# Output of a DFT surrogate for real and hypothetical materials

With ML-r2SCAN with HSE06 band edges, we obtain for V_Zn in LuCuZnSe3 (R3m) (growth conditions giving the lowest defect formation energy) (remark: further charges may be stable) a formation energy with Fermi level in mid gap of -0.26 eV.